Estimated by a model fitted to DFT

Ho(0001)/RbNdS2(0001); ML-predicted r2SCAN+rVV10 (remark: this method failed a lab check: work of separation); ideal work of separation (W_sep) 0.42 J/m²
V2AlC(0001)/AgInSe2(101); ML-predicted r2SCAN+rVV10 (remark: this method failed a lab check: work of separation); ideal work of separation (W_sep) 2.96 J/m²
HfN(100)/Mg2Ge(111); ML-predicted r2SCAN+rVV10 (remark: this method failed a lab check: work of separation); ideal work of separation (W_sep) 1.09 J/m²
I4/mcm Zr2Si(001) on R-3m B13C2(0001); ML-predicted r2SCAN+rVV10; ideal work of separation (W_sep) 4.27 J/m²
PtCoO2(0001)/AgGaTe2(110); ML-predicted r2SCAN+rVV10 (remark: this method failed a lab check: work of separation); ideal work of separation (W_sep) 3.06 J/m²
Pt2B(0001)/Nb3B2(110); ML-predicted r2SCAN+rVV10; ideal work of separation (W_sep) 4.69 J/m²
BaMg2As2(0001)/KLuS2(10-14); ML-predicted r2SCAN+rVV10; ideal work of separation (W_sep) 0.8 J/m²
Sn(100)/Ta-terminated tungsten carbide-structured TaN(10−11); ML-predicted r2SCAN+rVV10 (remark: this method has passed no lab check, and failed one on pairs that react); separation work 2.99 J/m²
Fe4N(100)/t-ZrO2(100); ML-predicted r2SCAN+rVV10 (remark: this method failed a lab check: work of separation); ideal work of separation (W_sep) 2.36 J/m²
ZrIr3(111)/monoclinic MoO2(100); ML-predicted r2SCAN+rVV10; ideal work of separation (W_sep) 2.62 J/m²
t-ZrO2(100)/TiO2(112) [I41/amd]; ML-predicted r2SCAN+rVV10; ideal work of separation (W_sep) 1.09 J/m²
P-3m1 Li2CeP2(10-11) on P-3m1 SrMg2As2(0001); ML-predicted r2SCAN+rVV10; ideal work of separation (W_sep) 0.93 J/m²
Pm-3m BaSnO3(110) on I4/mmm CaO2(001); ML-predicted r2SCAN+rVV10; ideal work of separation (W_sep) 0.79 J/m²
Cu2SiSe3(010)/La2Zr2O7(110); ML-predicted r2SCAN+rVV10; ideal work of separation (W_sep) 0.95 J/m²
IrGe(001)/Cu3Sn(001); ML-predicted r2SCAN+rVV10; ideal work of separation (W_sep) 2.39 J/m²
Co2MnSn(110)/Ba3MgNb2O9(01-11); ML-predicted r2SCAN+rVV10 (remark: this method failed a lab check: work of separation); ideal work of separation (W_sep) 1.71 J/m²